# Neural-network predictions for known or invented materials (not simulated directly)

Calculations on GaGe3Pd5Zr4 (space group No. 8) with ML-r2SCAN yield a modulus of rigidity of 59 GPa.
Calculations on S8Sn3W (space group No. 187) with ML-r2SCAN+rVV10 yield a modulus of rigidity of 21.6 GPa.
Calculations on Ca3Mg4Zn5In3Ag3 (space group Immm) with ML-PBEsol yield a modulus of rigidity of 24.5 GPa.
With ML-r2SCAN, we obtain for Np2PON (space group P3m1) a modulus of rigidity of 72 GPa.
With ML-r2SCAN+rVV10, we obtain for SSe5 (space group No. 5) a modulus of rigidity of 11.3 GPa.
With ML-r2SCAN, we obtain for Cu5O4Rh (space group No. 123) a modulus of rigidity of 17.7 GPa.
Calculations on Ni6Sb6As4Pd9S10 (space group Pm) with ML-r2SCAN yield a modulus of rigidity of 43.5 GPa.
With ML-r2SCAN, we obtain for In4Mo3NpO13 (space group No. 14) a modulus of rigidity of 74 GPa.
With ML-r2SCAN+rVV10, we obtain for CdN4SnTi2 (space group No. 7) a modulus of rigidity of 38.4 GPa.
Calculations on C4Y3Zn (space group No. 12) with ML-r2SCAN yield a modulus of rigidity of 59 GPa.
With ML-r2SCAN, we obtain for Au2CdS4Sn (space group No. 13) a modulus of rigidity of 16.9 GPa.
Calculations on CoPdRh (space group No. 63) with ML-r2SCAN yield a modulus of rigidity of 83 GPa.